## Tl2Ba2Ca3Er4O12 (I4/mmm)
ML-DFT-r2SCAN results
bulk modulus: 94 GPa